Surrogate-model predictions

Within ML-predicted hybrid DFT (HSE06), a pair made of the Na interstitial and substitutional Ag on the Hf site in baddeleyite-type hafnium(IV) oxide is found to have a complex binding energy for Fermi level in the middle of the gap (isolated defects minus complex) of 1.59 eV.